These calculated values have been blurred a little, so none is exact

crystalline InGaZnO4, with Ga and Zn ordered in rows, complex of lithium in place of one zinc atom and a gallium vacancy by approximate HSE06 (remark: the host may rearrange around Li_Zn–v_Ga(-1); Li_Zn–v_Ga can rearrange into a lower defect; the host may rearrange around v_Ga(0); v_Ga can rearrange into a lower defect) => pair binding energy (Li_Zn(-1) + v_Ga(0) → Li_Zn–v_Ga(-1)) 0.65 eV